Machine-learning estimates, not calculations

Task: estimate the ML-predicted HSE06 result for the Fe_Si substitutional defect with a single Fe interstitial as its nearest neighbour in Si2N2O [Cmc21].
Answer: equilibrium binding energy at the conduction band's bottom 0.16 eV

Task: estimate the ML-HSE06 result for the C_i-H_i complex in polar orthorhombic HfO2.
Answer: energy gain upon C_i(0) + H_i(+1) → C_i–H_i(+1) 0.64 eV

Q: What does estimated HSE06 give for one C atom in place of a host Al atom in the first coordination shell of the K_i defect in α-Al2O3?
A: The binding energy for C_Al(-1) + K_i(+1) → C_Al–K_i(0) is 1.55 eV.

Q: What does ML-HSE06 give for W on Al's site next to Y on Al's site in rhombohedral LaAlO3?
A: The binding energy (positive if they attract) (W_Al(0) + Y_Al(0) → W_Al–Y_Al(0)) is 0.11 eV.

Task: estimate the estimated HSE06 result for a C atom at an interstitial site next to a Mn_i interstitial in diamond cubic Si [Fd-3m] (remark: shallow levels aren't counted).
Answer: transition level for +1/0 relative to the VBM 0.84 eV

Task: estimate the ML-HSE06 result for the Al_Cu-Sr_Cu pair in cuprite Cu2O.
Answer: binding energy, neutral complex from neutral partners 0.34 eV

Task: estimate the ML-predicted r2SCAN result for vacancy-mediated chlorine diffusion in ZrO2 [P42/nmc] (tetragonal, on O's site, paired with a vacancy of O, charge +1).
Answer: diffusion barrier 3.52 eV

Task: estimate the ML-estimated r2SCAN result for migration of interstitial F in WSe2 [P63/mmc] (bulk 2H, charge +1).
Answer: migration enthalpy 1.35 eV